Learned estimates of DFT results for real and hypothetical materials:

compound & method & Schottky barrier Φ_n [eV] \\
\hline
Pt3Sn(111) on BN(0001) (layered boron nitride structure) & ML-r²SCAN+rVV10 with HSE06 band edges & 3.77 \\
Cd(0001)–KBr(001) interface & ML-r²SCAN+rVV10 with HSE06 band edges & 2.37 \\
Pt(111)–Y2Si2O7(111) interface & ML-r²SCAN+rVV10 with HSE06 band edges & 3.35 \\
Re(0001) on Ga2O3(0001) (corundum structure) & ML-r²SCAN+rVV10 with HSE06 band edges & 1.62 \\
RuAl(110) on Ga2O3(01−12) (corundum structure) & ML-r²SCAN+rVV10 with HSE06 band edges & 1.10 \\
Pb(001) on TiO2(100) (rutile structure) & ML-r²SCAN+rVV10 with HSE06 band edges & 0.32 \\
Pb(111)–KTaO3(110) interface & ML-r²SCAN+rVV10 with HSE06 band edges & -0.48 \\
Rh(001)–β-gallia-type Al2O3(100) interface & ML-r²SCAN+rVV10 with HSE06 band edges & 2.91 \\
Ir(111)–Ta2O5(100) interface & ML-r²SCAN+rVV10 with HSE06 band edges & 1.32 \\
Co(0001)–Sr2TiO4(001) interface & ML-r²SCAN+rVV10 with HSE06 band edges & 0.50 \\
RuAl(110)–Sr2TiO4(001) interface & ML-r²SCAN+rVV10 with HSE06 band edges & 0.45 \\
Sr(111)–GaN(11−20) interface & ML-r²SCAN+rVV10 with HSE06 band edges & 1.04 \\
Pb(001)–CaF2(111) interface & ML-r²SCAN+rVV10 with HSE06 band edges & 3.69 \\
Pt(111)–La2SiO5(−101) interface & ML-r²SCAN+rVV10 with HSE06 band edges & 3.75 \\
Al(111) on MoO3(100) (molybdite structure) & ML-r²SCAN+rVV10 with HSE06 band edges & 0.34 \\
TiAl(101)–Ti-terminated PbTiO3(100) interface & ML-r²SCAN+rVV10 with HSE06 band edges & 0.28 \\
Cd(0001)–Sc2O3(110) interface & ML-r²SCAN+rVV10 with HSE06 band edges & 2.18 \\
Hf(0001)–NaTaO3(010) interface & ML-r²SCAN+rVV10 with HSE06 band edges & 0.02 \\
Mg(0001)–SnO2(110) interface & ML-r²SCAN+rVV10 with HSE06 band edges & -0.63 \\
Ta(110) on LiYF4(112) (scheelite structure) & ML-r²SCAN+rVV10 with HSE06 band edges & 3.61 \\
Rh(111)–WO3(001) interface & ML-r²SCAN+rVV10 with HSE06 band edges & 0.29 \\
TiAl(101)–LaPO4(010) interface & ML-r²SCAN+rVV10 with HSE06 band edges & 2.77 \\
Cu(111)–rutile-type TiO2(110) interface & ML-r²SCAN+rVV10 with HSE06 band edges & 0.49 \\
Rh(111) on LaOBr(001) (matlockite structure) & ML-r²SCAN+rVV10 with HSE06 band edges & 1.69 \\
Ag(111)–α-cristobalite-type SiO2(111) interface & ML-r²SCAN+rVV10 with HSE06 band edges & 4.79 \\
Sn(100) on YAlO3(010) (orthorhombic perovskite structure) & ML-r²SCAN+rVV10 with HSE06 band edges & 3.80 \\
Pt3Sn(111)–Li2SiO3(100) interface & ML-r²SCAN+rVV10 with HSE06 band edges & 3.95 \\
CuZn(110)–diamond-type C(110) interface & ML-r²SCAN+rVV10 with HSE06 band edges & 4.18 \\
Rh(001)–MgSiN2(010) interface & ML-r²SCAN+rVV10 with HSE06 band edges & 3.24 \\
Al3Sc(111)–LaScO3(010) interface & ML-r²SCAN+rVV10 with HSE06 band edges & 2.31 \\
TiAl(101)–Sr2TiO4(001) interface & ML-r²SCAN+rVV10 with HSE06 band edges & -0.24 \\
Ba(110)–ScPO4(100) interface & ML-r²SCAN+rVV10 with HSE06 band edges & 1.07 \\